Surrogate-model predictions

Task: estimate the ML-predicted r2SCAN+rVV10 result for Ti(0001) on VN(110) (rock salt structure) (remark: this method has passed no lab check, and failed one on pairs that react).
Answer: ideal work of separation 5.15 J/m2

Q: What does ML-predicted r2SCAN+rVV10 give for the R3m NiS(112̄0)/Cmcm YSi(001) interface?
A: The ideal work of separation is 2.44 J/m2.

Q: What does ML-predicted r2SCAN+rVV10 give for the Pm3̄m SmRh(111)/I4/m Ti₅Se₄(110) interface?
A: The ideal work of separation is 1.95 J/m2.

Task: estimate the ML-predicted r2SCAN+rVV10 result for the Fm3̄m Ag(111)/R3̄m KLaO₂(0001) interface (remark: this method failed a lab check: work of separation).
Answer: ideal work of separation 0.39 J/m2

Task: estimate the ML-predicted r2SCAN+rVV10 result for the F4̄3m InSb(100)/I4̄2d AgGaTe₂(101) interface.
Answer: ideal work of separation 0.61 J/m2

Q: What does ML-predicted r2SCAN+rVV10 give for the CaMoO₄(001) (scheelite structure)–Ir(111) interface (remark: this method failed a lab check: a work of adhesion's change between two substrates)?
A: The ideal work of separation is 0.85 J/m2.

Q: What does ML-predicted r2SCAN+rVV10 give for the I4/mcm Cr₅B₃(112)/P4/mmm NbIr(101) interface?
A: The ideal work of separation is 5.12 J/m2.

Task: estimate the ML-predicted r2SCAN+rVV10 result for Ta(110) on MoN-ended MoN(11−20) (δ-MoN structure) (remark: this method has passed no lab check, and failed one on pairs that react).
Answer: ideal work of separation 4.88 J/m2

Q: What does ML-predicted r2SCAN+rVV10 give for the Pm3̄m TbHg(100)/C2/c ZnSiO₃(110) interface (remark: this method failed a lab check: work of separation)?
A: The ideal work of separation is 2.42 J/m2.

Q: What does ML-predicted r2SCAN+rVV10 give for the P2₁3 CoSi(110)/I4̄2d CuGaSe₂(110) interface (remark: this method failed a lab check: work of separation)?
A: The ideal work of separation is 1.24 J/m2.

Task: estimate the ML-predicted r2SCAN+rVV10 result for the P2₁/m Pt₆Si₅(001)/P6₃/mmc Nb₄AlC₃(0001) interface.
Answer: ideal work of separation 4.44 J/m2

Task: estimate the ML-predicted r2SCAN+rVV10 result for P63/mmc Ru2B3(10-10) on Cmce P(010) (remark: this method failed a lab check: work of separation).
Answer: ideal work of separation 1.53 J/m2